film of TiN(100) on CaMg2As2(10-11) | ML-r²SCAN+rVV10 with HSE06 band edges (remark: this method failed a lab check) | n-SBH 0.71 eV
film of NbAs(001) on CdBr2(0001) | ML-r²SCAN+rVV10 with HSE06 band edges (remark: this method failed a lab check) | n-SBH 0.36 eV
film of Ir(111) on MgF2(101), fit 2 | ML-r²SCAN+rVV10 with HSE06 band edges (remark: this method failed a lab check) | n-SBH 4.04 eV
film of Ti(0001) on Ca2Si(100) | ML-r²SCAN+rVV10 with HSE06 band edges (remark: this method failed a lab check) | n-SBH 0.08 eV
film of Pt2Si3(0001) on Pb2ZrTiO6(110) [perovskite (100)] | ML-r²SCAN+rVV10 with HSE06 band edges (remark: this method failed a lab check) | n-SBH 0.55 eV
film of Zr3Al3C5(0001) on BiSe2(100) | ML-r²SCAN+rVV10 with HSE06 band edges (remark: this method failed a lab check) | n-SBH 0.50 eV
film of TiSi(210) on TiO2(100) (P42/mnm) | ML-r²SCAN+rVV10 with HSE06 band edges (remark: this method failed a lab check) | n-SBH 0.48 eV
film of hexagonal C(0001) on Bi2O2Se(112) | ML-r²SCAN+rVV10 with HSE06 band edges (remark: this method failed a lab check) | n-SBH 0.20 eV